Machine-learning estimates.

According to ML-r2SCAN+rVV10 with HSE06 band edges, a film of Fm3̄m Cu(111) on Fm3̄m Rb₂PbI₆(100) (remark: this method failed a lab check) has an n-type Schottky barrier of -0.05 eV.
According to ML-r2SCAN+rVV10 with HSE06 band edges, GeSe monolayer on a Td-MoTe₂ electrode (remark: this method failed a lab check) has an n-type Schottky barrier of 1.50 eV.
At the ML-HSE06 with spin-orbit coupling level, NiHfS₃ (space group Pnma) shows an estimated VBM–CBM gap of 1.32 eV.
According to ML-r²SCAN, Rh2P on InGaP2(001) has a specific interfacial energy of 0.84 J/m^2.
According to ML-r2SCAN with HSE06's shift, amorphous BaSiAlOx (Ba:Si:Al = 45:39:16) (remark: a learned potential made the glass; this method failed a lab check) has an estimated Tauc gap of 5.75 eV.
At the ML-r²SCAN level, LaCdAsSe (space group P3m1) shows an electronic part of the relative permittivity at the r²SCAN level of 9.2.
According to ML-r2SCAN+rVV10, a neutral Mg vacancy in MgS (space group F4̄3m) (μ_Mg at the Mg-rich limit) has a formation energy of 6.74 eV.
At the ML-r2SCAN, quasi-harmonic to first order level, ScRuB2 (space group Pnma) shows an αV/3 at 300 K (r2SCAN) of 6.4 ppm/°C.
According to ML-r2SCAN+U+rVV10, Rb₂LiMnBr₆ (space group P3̄m1) has a formation energy per atom of -1.51 eV per atom.
At the ML-r²SCAN level, CaSc₂O₃(112) surface (space group P4/mmm) shows a workfunction of 2.79 eV.
At the ML-HSE level, the (001) surface of LaTaO4 (space group P21/c) (from the bulk band edges) shows a VBM depth below vacuum of 6.75 eV.
At the ML-r2SCAN+rVV10 level, BL Sr₂CuO₂Br₂ (remark: this method failed a lab check) shows an interfacial work of separation of 0.297 J/m^2.